# Predictions of a model fitted to DFT for materials that may not exist

Al8In3P12Tm [P1], diffusion of interstitial phosphorus, path: the easiest
functional: ML-r2SCAN+rVV10 on a learned potential's paths
migration barrier: 1.01 eV